Estimates, from a fitted model

For each compound: ML-estimated zero-frequency dielectric constant; ML-estimated Debye temperature θ_D [kelvins]; ML-estimated mean atomic volume [Å³ per atom]; ML-estimated enthalpy of formation ΔH_f [eV atom⁻¹]
Ta3Sc2N7 | 62 542 10.84 -1.51
CaTiS3 | 78 369 20.1 -1.80
RbGdS2O8 | 7.8 336 13.83 -2.36
YH2BrO2 | 10.6 344 13.01 -2.23
ScSbS4 | 21.4 260 22.6 -0.99
CeTaTi0.9Ru0.1O6 | 44.1 423 12.75 -3.37
Fe4TiLa2Sr2O12 | 34.2 450 12.22 -2.73
CsSiAsS5 (Pna21) | 9.5 207 27.3 -0.78
Sn2MgSi2O7 | 10.4 393 14.42 -2.53
Tb2BaMgO5 | 18.2 409 14.19 -3.50
RhGdBa3O6 | 17.0 325 16.25 -2.78
Fe2.242Al0.75O4 | 17.7 580 10.08 -2.09
TaSnTbO6 | 20.0 448 12.67 -3.01
Al3EuB4O12 | 9.9 696 8.99 -3.13
DyTlTe4 | 24.8 157 32.8 -0.76
Nb2CaBa3S9 | 34.8 269 25.2 -1.81
NiLiS2 | 13.4 330 16.13 -0.80
Ba2Ho0.95Tm0.05NbCe0.018O6.036 | 39.6 436 15.01 -3.44
Ni2Cs3Br4Cl3 | 6.1 134 31.1 -1.51
Li2ZnTiO4 | 10.9 545 10.46 -2.60
LiMg0.97Zn0.03PO4 | 7.3 690 9.96 -2.89
Sr2MnS3 | 10.4 306 24.4 -1.98
Y2Rb2S9C4O17 | 5.7 257 18.36 -1.61
Be4O9Pr3Rb | 16.1 456 12.59 -3.25